Machine-learning estimates, not calculations

Within ML-estimated HSE06, Mg at a site normally held by Mo paired with one B atom in place of a host Mo atom at nearest-neighbour distance in bulk 2H-MoS2 is found to have a binding energy of the neutral pair of 1.3 eV.
Sb on C's site next to a vacancy of C in diamond was studied in ML-predicted HSE06, where its binding energy (positive if they attract) (Sb_C(+1) + v_C(-1) → Sb_C–v_C(0)) equals 9.06 eV.